formula & space group & method & plasmonic quality factor −ε1/ε2 at 633 nm \\
\hline
La-Pt-Ag-Sr compound La3Pt2AgSr3 & P-62m & ML-DFT-r2SCAN & 0.67 \\
TlZn2 & P6/mmm & ML-r2SCAN+rVV10 & 1.21 \\